Learned estimates of DFT results for real and hypothetical materials.

Calculations on vacancy-mediated oxygen self-diffusion in V4Al2O13 [P-1, No. 2] (ion charge: -2, path: the easiest) with ML-HSE06 on a learned potential's paths yield an E_m of 0.83 eV.
With ML-r2SCAN on a learned potential's paths, we obtain for vacancy-mediated tungsten self-diffusion in Cr5W3 [Amm2, No. 38] (path: the easiest) an E_m of 2.02 eV.